# ML estimates for possibly hypothetical materials

When the Au_Se defect in CdCu2GeSe2S2 (C2) is calculated with an ML model of the study of a defect (r2SCAN, against HSE06's band edges) (remark: further charges may be stable), the defect formation energy at mid-gap under the most favorable growth conditions is 1.50 eV.
When the S_i defect in GaCr2ScSe2S4 (P2_1/m) (at the chemical potential limit most favorable to the defect) is calculated with ML-r2SCAN with HSE06 band edges (remark: further charges may be stable), the E_form (E_F at midgap) is 1.80 eV.
We ran ML-r2SCAN with HSE06 band edges on Mn on Mo's site in Tl2MoO6 (P2/c) (in the growth that favours it most) (remark: further charges may be stable) and found that its E_form (E_F at midgap) is 2.86 eV.
When the S_Se defect in GaCuSeS (I2_12_12_1) (at the chemical potential limit most favorable to the defect) is calculated with ML-r2SCAN with HSE06 band edges (remark: further charges may be stable), the E_form (E_F at midgap) is -0.02 eV.
When the Ni_i defect in lanthanum nitride (P6_3mc) is calculated with an ML model of the study of a defect (r2SCAN, against HSE06's band edges) (remark: further charges may be stable), the defect formation energy at mid-gap under the most favorable growth conditions is 2.23 eV.
When the Mn_Mg defect in CdMg5S6 (C2/m) (at the chemical potential limit most favorable to the defect) is calculated with ML-r2SCAN with HSE06 band edges (remark: further charges may be stable), the E_form (E_F at midgap) is -0.11 eV.
We ran ML-r2SCAN+rVV10 with HSE06 band edges on Mg vacancy in BaMg2S3 (Cmcm) (in the growth that favours it most) (remark: further charges may be stable) and found that its E_form (E_F at midgap) is 0.80 eV.
We ran ML-r2SCAN+rVV10 with HSE06 band edges on Li on Te's site in HgCd7Te8 (F-43m) (in the growth that favours it most) (remark: further charges may be stable) and found that its E_form (E_F at midgap) is 1.65 eV.
We ran ML-r2SCAN with HSE06 band edges on the Cl_Se defect in BaB2Se6 (Cmce) (at the chemical potential limit most favorable to the defect) (remark: further charges may be stable) and found that its E_form (E_F at midgap) is 1.37 eV.
When the H_i defect in Ti3Ba4O10 (Fmm2) is calculated with an ML model of the study of a defect (r2SCAN, against HSE06's band edges, with one trapped carrier's self-interaction removed) (remark: further charges may be stable), the defect formation energy at mid-gap under the most favorable growth conditions is 0.35 eV.
When the V_Sn defect in SnAl2ZnO6 (Pc) (at the chemical potential limit most favorable to the defect) is calculated with ML-r2SCAN with HSE06 band edges (remark: further charges may be stable), the E_form (E_F at midgap) is 5.56 eV.
When interstitial Se in Mg3PoSe2 (Cc) (in the growth that favours it most) is calculated with ML-r2SCAN+rVV10 with HSE06 band edges (remark: further charges may be stable), the E_form (E_F at midgap) is 2.54 eV.
When the Pm_Zn defect in SnZnLiAgS4 (I-4) (at the chemical potential limit most favorable to the defect) is calculated with ML-r2SCAN+rVV10 with HSE06 band edges (remark: further charges may be stable), the E_form (E_F at midgap) is 1.47 eV.
We ran ML-r2SCAN+rVV10 with HSE06 band edges on N on S's site in GaS (P63/mmc) (in the growth that favours it most) (remark: further charges may be stable) and found that its E_form (E_F at midgap) is 1.54 eV.
When the H_i defect in Ca3GaB3O9 (R-3) is calculated with an ML model of the study of a defect (r2SCAN, against HSE06's band edges) (remark: further charges may be stable), the defect formation energy at mid-gap under the most favorable growth conditions is 1.53 eV.
We ran ML-r2SCAN with HSE06 band edges on the As_Ge defect in SnGe3O8 (Immm) (at the chemical potential limit most favorable to the defect) (remark: further charges may be stable) and found that its E_form (E_F at midgap) is -0.47 eV.